Calculated results with some random noise added

According to approximate HSE, an Y_Al-Zr_Al pair in sapphire (aluminum oxide) (remark: some electrons of Y_Al–Zr_Al(-2) may be the host's own) has a double acceptor level (-1/-2) above E_v of 8.01 eV. According to approximate HSE, a W_Hf-Va_Hf pair in m-hafnia (remark: W_Hf–v_Hf(+2) can rearrange into a lower defect; the host may rearrange around W_Hf–v_Hf(+2); a lower state of W_Hf–v_Hf(+2) may be missing; W_Hf–v_Hf can rearrange into a lower defect; the host may rearrange around v_Hf(0)) has an E_b (> 0 is attractive) for W_Hf^{+2} + Va_Hf^{0} → (W_Hf-Va_Hf)^{+2} of -0.31 eV. At the approximate HSE level, Ca_In in cubic indium(III) oxide (remark: the host may rearrange around Ca_In(+1)) shows a donor level (+1/0) above E_v of 0.45 eV. At the approximate r²SCAN level, Br diffusing interstitially in zirconium orthosilicate [I4_1/amd] (zircon-type, charge state +1) shows a migration barrier along [0 0 1] of 0.34 eV. At the approximate HSE level, a Li_Ga-Li_Ga pair in monoclinic gallium(III) oxide shows an E_b (> 0 is attractive) for neutral pair from neutral constituents of 1.75 eV. At the approximate HSE level, a Cl_Te-H_i pair in sphalerite zinc telluride (remark: the host may rearrange around Cl_Te–H_i(-2); at or just beyond a band edge in HSE06) shows a transition level (0/-2) above E_v of 2.42 eV. At the approximate HSE level, a Cl_O-Ge_Zr pair in monoclinic zirconium dioxide (remark: Cl_O–Ge_Zr(+5) may not be converged; the host may rearrange around Cl_O–Ge_Zr(+5)) shows a transition level (+5/+1) above E_v of 0.72 eV. At the approximate HSE level, a Ga_Si-Si_C pair in 4H-silicon carbide (remark: Ga_Si–Si_C can rearrange into a lower defect) shows an E_b (> 0 is attractive) for neutral pair from neutral constituents of 1.24 eV. At the approximate HSE level, a Si_Al-Zr_Al pair in wurtzite aluminum nitride shows a double donor level (+2/+1) above E_v of 3.77 eV. At the approximate HSE level, a Ti_Si-Va_N pair in beta-silicon nitride shows an acceptor level (0/-1) above E_v of 2.9 eV. At the approximate HSE level, In_Sn in rutile stannic oxide shows a donor level (+1/0) above E_v of 0.55 eV. At the approximate HSE level, a Se_P-Va_In pair in zincblende indium(III) phosphide [F-43m] (remark: Se_P–v_In can rearrange into a lower defect; v_In can rearrange into a lower defect) shows an E_b (> 0 is attractive) for Fermi level in the middle of the gap of 1.13 eV. According to approximate HSE, an O_As-O_As pair in zincblende gallium(III) arsenide (remark: the host may rearrange around O_As–O_As(0)) has a transition level (+2/0) above E_v of 0.16 eV. At the approximate HSE level, Be on Ga's site next to Zn on Ga's site in wurtzite GaN [P63mc] shows an E_b (> 0 is attractive) for Be_Ga^{-1} + Zn_Ga^{-1} → (Be_Ga-Zn_Ga)^{-2} of -0.58 eV. At the approximate HSE level, a Cl_S-H_i pair in 2H-molybdenum disulphide shows a transition level (+2/0) above E_v of 0.85 eV. According to approximate HSE, an Al_Y-Va_O pair in cubic yttria has a double donor level (+2/+1) below E_c of 2.49 eV. According to approximate HSE, an Al_Zr-Ti_Hf pair in HZO [Pc] (alloy in an ordered configuration) has an E_b (> 0 is attractive) for neutral pair from neutral constituents of 0.63 eV. At the approximate HSE level, an In_Sn-Y_Sn pair in α-stannous oxide shows an E_b (> 0 is attractive) for Fermi level at the conduction band minimum of 0.44 eV. At the approximate HSE level, Al on Si's site next to F on O's site in HfSiO4 [I41/amd] shows an E_b (> 0 is attractive) for neutral pair from neutral constituents of 6.86 eV. At the approximate r²SCAN level, Sn diffusing interstitially in carbon [Fd-3m] (diamond-cubic, charge state 0, unpaired electrons: 2) (remark: If the spin changes on the way, to 0 unpaired electrons, the barrier in r2SCAN could be as low as 5.76 eV; If the spin changes on the way, to 0 unpaired electrons, the barrier in HSE06 could be as low as 5.79 eV; In r2SCAN, in the smaller cell, this record's own spin lies at only 5.92 eV at the highest saddle of the path with 0 unpaired electrons) shows a migration barrier for 3D percolation of 6.9 eV. According to approximate HSE, a Va_Ca-Va_F pair in calcium fluoride [Fm-3m] (remark: the host may rearrange around v_Ca–v_F(+2); a lower state of v_Ca–v_F(+2) may be missing; the host may rearrange around v_Ca(+1); a lower state of v_Ca(+1) may be missing) has an E_b (> 0 is attractive) for Va_Ca^{+1} + Va_F^{+1} → (Va_Ca-Va_F)^{+2} of 0.46 eV. According to approximate HSE, Mg on Ti's site next to Na on Sr's site in tetragonal SrTiO3 [I4/mcm] (remark: sensitive to the host's soft mode; the perfect host can distort, which the reference lacks) has an E_b (> 0 is attractive) for Mg_Ti^{-2} + Na_Sr^{-1} → (Mg_Ti-Na_Sr)^{-3} of -0.28 eV. At the approximate HSE level, a C_As-Va_As pair in zincblende aluminum arsenide [F-43m] shows an E_b (> 0 is attractive) for C_As^{-1} + Va_As^{+3} → (C_As-Va_As)^{+2} of 0.86 eV. According to approximate HSE, B on Si's site next to Ge on Si's site in diamond cubic Si [Fd-3m] has an E_b (> 0 is attractive) for Fermi level at the valence band maximum of 0.44 eV.